Estimated by a model fitted to DFT

Pm-3n Mo3Si(111) on Pnnm Ti2Se(110) by ML-r²SCAN+rVV10 => work of separation 4.16 J/m2
Ca2SnO4(111)/CuAlSe2(101) interface by ML-r²SCAN+rVV10 => work of separation 1.39 J/m2